compound	symmetry	system	functional	remark	result
glassy In₂O₃-ZnO (44.9 mol% In₂O₃, balance ZnO)	-	-	ML-r²SCAN+rVV10	a learned potential made the glass	density 6.50 g cm⁻³
Mg2TmSbO6	P41	-	ML-r²SCAN	-	conduction-band effective mass 0.43 mₑ
Rh₃DyP	Pm-3m	(111) slab	an ML model of the study of adsorption in HSE06+D4 (starting from r²SCAN's structures)	-	adsorption energy E_ads of CO calculated using HSE06 with the D4 dispersion correction -2.35 eV
In0.625Al0.375As0.6875P0.3125/Al0.1875Ga0.8125As0.75P0.25 on In0.6875Al0.3125P(110)	-	-	ML-HSE06+SOC	this method failed a lab check	VBM of In₀.₆₂₅Al₀.₃₇₅As₀.₆₈₇₅P₀.₃₁₂₅ relative to Al₀.₁₈₇₅Ga₀.₈₁₂₅As₀.₇₅P₀.₂₅ -0.08 eV
FePt(001) [P4/mmm]/Ca₂SnO₄(111) [Pbam] Schottky contact	-	-	ML-r²SCAN+rVV10 with HSE06 band edges	this method failed a lab check	n-type Schottky barrier 0.85 eV
V₂Zn₂O₇	C2/c	Cl atom occupying an O lattice site (Cl_O), in the growth that favours it most	ML-r²SCAN with HSE06 band edges	further charges may be stable	formation energy with the Fermi level at midgap 0.51 eV
Hf-terminated SrHfO₃(010) (orthorhombic perovskite type)–NiAl(110) interface	-	-	ML-r²SCAN+rVV10 with HSE06 band edges	-	n-type Schottky barrier 2.41 eV
ZnO(11-20) [P6₃mc] deposited on CsCuO(110) [Cmcm]	-	-	ML-r²SCAN+rVV10 with HSE06 band edges	-	VBM of ZnO relative to CsCuO -2.16 eV
OsHfBa₂RbO₇	P4/mmm	-	ML-r²SCAN	-	predicted electronic band gap 0.53 eV
C2/m Sr2Ru3O10(10-1) on Fm-3m TaN(100)	-	-	ML-r²SCAN+rVV10	this method failed a lab check	work of interfacial separation 4.71 J/m2
BaW2O6	C2/m	-	ML-r²SCAN+U and HSE06	-	static dielectric constant κ 13.9
Y2NiBC2	P4/nmm	-	ML-r²SCAN	-	predicted electronic band gap 0.00 eV
BaAs₂O₆	P-31m	-	ML-r²SCAN	-	isotope-pure κph at T = 300 K, averaged over directions (BTE, r2SCAN) 10.8 W m-1 K-1
FeP₂(010) [Pnnm]/In₂O₃(100) [Ia-3] stack, coincidence cell 2	-	-	ML-r²SCAN+rVV10	this method failed a lab check	work of interfacial separation 1.72 J/m2
Li₈In₂C₃Co₃	P-3m1	-	ML-r²SCAN	-	ωp 3.67 eV
Ta₂Sb₂W₄N	R-3m	-	ML-r²SCAN	-	ρ(300 K) 50 μΩ·cm
GaZn₃Ni₄	I4/mmm	-	ML-r²SCAN	-	bulk modulus 171 GPa
SrHg(110) [Pm-3m]/B₆As(10-11) [R-3m] Schottky contact	-	-	ML-r²SCAN+rVV10 with HSE06 band edges	this method failed a lab check	n-type Schottky barrier 1.64 eV
Cu₃RaO₄	Pm-3n	-	ML-r²SCAN+U	-	ΔHf -1.21 eV atom⁻¹
Al₂CuSiBTe₇	P3₁	-	ML-r²SCAN	-	bulk modulus 30.3 GPa
1T-TaS₂/monolayer h-BN contact	-	-	ML-r²SCAN+rVV10 with HSE06 band edges	this method failed a lab check	n-type Schottky barrier 3.93 eV
glassy ZnO-SiO₂-Al₂O₃-MgO (molar ratio 53.1:28.2:13:5.6)	-	-	ML-r²SCAN+rVV10	a learned potential made the glass	Young's modulus (Y) 93 GPa
glassy Al₂O₃-HfO₂-SrO (molar ratio 44.9:34.8:20.3)	-	-	ML-r²SCAN	a learned potential made the glass	static k value 11.4
P63/mmc Ti2AlC(0001) on F-43m SiC(111)A, fit 2	-	-	ML-r²SCAN+rVV10	this method failed a lab check	work of interfacial separation 5.64 J/m2